amorphous Hf<sub>0.64</sub>Ta<sub>0.23</sub>Nb<sub>0.13</sub>O<sub>2.18</sub>
functional: ML-r²SCAN+rVV10
remark: a learned potential made the glass
Young's modulus: 126 GPa

amorphous As47Ge20Te33
functional: ML-r²SCAN+rVV10
remark: a learned potential made the glass
Young's modulus: 25.7 GPa

amorphous hafnium magnesium aluminum oxynitride (Hf<sub>0.77</sub>Mg<sub>0.2</sub>Al<sub>0.03</sub>O<sub>1.148</sub>N<sub>0.425</sub>)
functional: ML-r²SCAN+rVV10
remark: a learned potential made the glass
Young's modulus: 155 GPa

amorphous Ta<sub>0.79</sub>Sr<sub>0.15</sub>Hf<sub>0.06</sub>O<sub>x</sub>
functional: ML-r²SCAN+rVV10
remark: a learned potential made the glass
Young's modulus: 87 GPa